Estimates for ideal, clean interfaces

V(100) covered by YB2(10-11); surrogate r2SCAN+rVV10; work of separation W_sep: 3.8 J/m^2
Nb4O5(201) covered by Co2MnAl(111); surrogate r2SCAN+rVV10; work of separation W_sep: 2.99 J/m^2
YScO3(110) covered by ScPO4(110); surrogate r2SCAN+rVV10; work of separation W_sep: 1.26 J/m^2
CuScS2(11-20) covered by Bi2O2Se(101); surrogate r2SCAN+rVV10; work of separation W_sep: 0.92 J/m^2